Estimates for ideal, clean interfaces

According to ML-predicted r²SCAN+rVV10, Pm-3m TiRu(100) on C2/m Nb6C5(11-1) has a work of separation of 4.39 J/m².
According to ML-predicted r²SCAN+rVV10, a Hf$_3$Ge$_2$ (110)/YZn (110) stack has a work of separation of 3.38 J/m².
According to ML-predicted r²SCAN+rVV10, a Pd$_4$S (100)/MgAl$_2$Se$_4$ (0001) stack (remark: this method failed a lab check: work of separation) has a work of separation of 0.81 J/m².
According to ML-predicted r²SCAN+rVV10, a La$_2$Si$_2$O$_7$ (001)/BiInO$_3$ (100) stack has a work of separation of 1.45 J/m².
At the ML-predicted r²SCAN+rVV10 level, P-31m Ta2N(0001) on P63mc GaN(0001)B (remark: this method failed a lab check: work of separation) shows a work of separation of 4.41 J/m².
At the ML-predicted r²SCAN+rVV10 level, an IrO$_2$ (101)/ThGe (100) stack shows a work of separation of 3.48 J/m².
According to ML-predicted r²SCAN+rVV10, Fm-3m TbTe(100) on Fm-3m ScSb(100) has a work of separation of 1.14 J/m².
According to ML-predicted r²SCAN+rVV10, the V (110)/NbSi$_2$ (11−21) interface (remark: this method has passed no lab check, and failed one on pairs that react) has a work of separation of 4.69 J/m².
At the ML-predicted r²SCAN+rVV10 level, a BaAu$_2$P$_4$ (001)/CaTiO$_3$ (001) stack shows a work of separation of 0.76 J/m².
At the ML-predicted r²SCAN+rVV10 level, a MoSi$_2$ (001)/TiN (100) stack shows a work of separation of 1.62 J/m².
At the ML-predicted r²SCAN+rVV10 level, a CuAu (101)/Mg (0001) stack shows a work of separation of 2.34 J/m².
At the ML-predicted r²SCAN+rVV10 level, Imm2 Cu2GeTe3(101) on P-3m1 Li2CeP2(0001) (remark: this method failed a lab check: work of separation) shows a work of separation of 1.14 J/m².
At the ML-predicted r²SCAN+rVV10 level, the Sn (100)/ZrSi (111) interface (remark: this method has passed no lab check, and failed one on pairs that react) shows a work of separation of 1.64 J/m².
At the ML-predicted r²SCAN+rVV10 level, a ScPt (110)/Ba$_3$As$_2$O$_8$ (01-12) stack (remark: this method failed a lab check: work of separation) shows a work of separation of 1.26 J/m².
At the ML-predicted r²SCAN+rVV10 level, a KNdTe$_2$ (10-14)/4H SiC (10-10) stack shows a work of separation of 1.15 J/m².
According to ML-predicted r²SCAN+rVV10, a Ni$_2$Ge (100)/Mo$_3$Ga (110) stack has a work of separation of 4.16 J/m².
At the ML-predicted r²SCAN+rVV10 level, I4/mcm Hf2Ge(211) on Pnnm NiSb2(010) shows a work of separation of 2.09 J/m².
According to ML-predicted r²SCAN+rVV10, P63/mmc Nb4AlC3(0001) on I222 Ag2BaSnS4(010) (remark: this method failed a lab check: work of separation) has a work of separation of 2.62 J/m².
At the ML-predicted r²SCAN+rVV10 level, a Hf$_2$Si (101)/Ti$_4$O$_5$ (100) stack shows a work of separation of 3.05 J/m².
At the ML-predicted r²SCAN+rVV10 level, P63/mmc Ti(0001) on P63mc ZnS(0001)A (remark: this method failed a lab check: work of separation) shows a work of separation of 2.47 J/m².
At the ML-predicted r²SCAN+rVV10 level, a ScSb (100)/Ba$_3$Nb$_2$O$_8$ (01-12) stack (remark: this method failed a lab check: work of separation) shows a work of separation of 0.89 J/m².
According to ML-predicted r²SCAN+rVV10, a Cr$_5$B$_3$ (101)/Nb$_2$C (100) stack has a work of separation of 5.29 J/m².
At the ML-predicted r²SCAN+rVV10 level, a ZrSi$_2$ (021)/Au (100) stack shows a work of separation of 2.69 J/m².
According to ML-predicted r²SCAN+rVV10, the Ir (111)/ZrSi (210) interface (remark: this method has passed no lab check, and failed one on pairs that react) has a work of separation of 4.27 J/m².
At the ML-predicted r²SCAN+rVV10 level, R-3m Sr2NBr(10-14) on Pnma LaLuO3(100) shows a work of separation of 0.85 J/m².
According to ML-predicted r²SCAN+rVV10, a Mo$_2$N (001)/CsPbF$_3$ (100) stack (remark: this method failed a lab check: work of separation) has a work of separation of 1.01 J/m².
At the ML-predicted r²SCAN+rVV10 level, Fm-3m NdSe(100) on Fm-3m Th(100) shows a work of separation of 1.34 J/m².
At the ML-predicted r²SCAN+rVV10 level, a Cu (100)/Ta$_2$Ni (101) stack shows a work of separation of 4.3 J/m².
At the ML-predicted r²SCAN+rVV10 level, a V$_8$N (100)/NaCl (100) stack (remark: this method failed a lab check: work of separation) shows a work of separation of 0.56 J/m².
At the ML-predicted r²SCAN+rVV10 level, a GdAlO$_3$ (110)/CsS (010) stack shows a work of separation of 0.99 J/m².
According to ML-predicted r²SCAN+rVV10, the In (101)/Li-terminated LiAlO$_2$ (101) interface (remark: this method failed a lab check: a work of adhesion's change between two substrates) has a work of separation of 0.5 J/m².
According to ML-predicted r²SCAN+rVV10, a TaMoN (001)/SrS (100) stack (remark: this method failed a lab check: work of separation) has a work of separation of 0.87 J/m².